Estimates for ideal, clean interfaces

hexagonal Zr3Al3C5(0001) on cubic Cu3Au(111) was studied in estimated r²SCAN+rVV10, where its work of separation equals 2.69 J/m².
Within estimated r²SCAN+rVV10, γ-Ni(111) on hexagonal MoSe2(0001) (remark: this method failed a lab check: work of separation) is found to have a work of separation of 1.46 J/m².
cubic TiIr3(110) on rhombohedral Y2C(0001) was studied in estimated r²SCAN+rVV10, where its work of separation equals 3.81 J/m².
Within estimated r²SCAN+rVV10, orthorhombic AuSn4(001) on hexagonal InGaO3(10-10) (remark: this method failed a lab check: work of separation) is found to have a work of separation of 0.85 J/m².